CoAl(110) on a SrO-terminated SrTiO3(001) substrate
functional: ML-r2SCAN+rVV10
remark: this method failed a lab check
work of separation: 0.87 J m-2

Zr3Zn2 (P4/mbm), (201) surface
functional: ML-r²SCAN
workfunction: 3.97 eV